Surrogate-model predictions

wurtzite GaN [P6_3mc], pair made of Cu substituting for Ga and Ge substituting for Ga
functional: surrogate HSE06 hybrid DFT
remark: shallow levels aren't counted
transition level ε(+1/0) measured from the VBM: 0.28 eV

m-ZrO2, pair made of Ca substituting for Zr and Ni in an interstitial position
functional: surrogate HSE06 hybrid DFT
remark: shallow levels aren't counted
transition level ε(+2/+1) measured from the VBM: 0.46 eV

m-HfO2, pair made of Be substituting for Hf and P substituting for O
functional: ML-estimated HSE06 hybrid DFT
remark: shallow levels aren't counted
transition level ε(+3/+1) measured from the VBM: 2.59 eV